Hg0.5Zn0.5Te/Cd0.5625Mg0.4375Te on CdTe(001) / ML-HSE06 with spin–orbit coupling (remark: this method failed a lab check) / ΔEv (first layer relative to the second layer): 0.62 eV